trigonal Zr3TeCl7 (space group P-3m1) | ML-r²SCAN+rVV10 | m_e*: 4.3 mₑ
V2FMn (space group P21/m), (21-1) surface | ML-RPBE | energy of hydrogen adsorption with the revised Perdew–Burke–Ernzerhof (RPBE) functional: -0.61 eV